Estimates, from a fitted model

Table. ML-estimated energy gap [eV].
GaN0.96As0.04: 2.85
Sc(AgSe)3: 0.86
Cd2Ag2Te3: 0.92
Bi0.92Sb1.08Se2.73S0.27: 0.89
Cs2AgBiBr2.3I3.7: 2.06
tetragonal CoNd2EuS5 (I4/mcm): 1.05
Ag2InRb6CsSe6: 2.34
Ga6Zn3Ge2Se16: 2.29
Ca2WO5 (Pna21): 3.93
hexagonal CdRbCS3F (P-6m2): 3.84
Na2SiS3: 3.76
In0.85Ga0.15As: 0.50
AgCd2AlTe3.94Se0.06: 1.62
RbAgSnSe3: 1.59
GaLi5Te4: 2.07
Bi0.46Sb1.54Se2.9S0.1: 0.99